crystal; symmetry; method; plasma frequency [eV]
Li2MgMn10Al10; I-42m, no. 121; ML-r²SCAN; 1.9
ScNiPdGa; F-43m, no. 216; ML-r²SCAN; 5.6
LiLa32Ge7Bi16; I-4, no. 82; ML-r²SCAN; 1.2
Sc5Ge2; Ibam, no. 72; ML-r²SCAN; 1.8
Ga4ReNi3Ru8N4; P1, no. 1; ML-r²SCAN; 2.4
LaPrTeRh; Cmmm, no. 65; ML-r²SCAN; 3.3
CaRh4Si3; P4/mmm; ML-r²SCAN; 4.5
TaPd5Te2; I4/mmm, no. 139; ML-r²SCAN; 3.2
Sc3Rh8Fe; R3m, no. 160; ML-r²SCAN; 3.5
Y2Mg4C3Se; P2/c, no. 13; ML-r²SCAN; 1.8
Sm3Gd21Bi16; P42/mnm, no. 136; ML-r²SCAN; 1.8
Bi4N3S; Pm, no. 6; ML-r²SCAN+rVV10; 3.4